Q: What does ML-r2SCAN+rVV10 give for Na2MgBr4 (space group Pbam)?
A: The predicted min. direct gap (incl. SOC) is 4.5 eV.

Q: What does ML-r2SCAN meta-GGA give for tetragonal DyP2 (space group P43212, #96)?
A: The cV(298 K) is 0.30 J/(g K).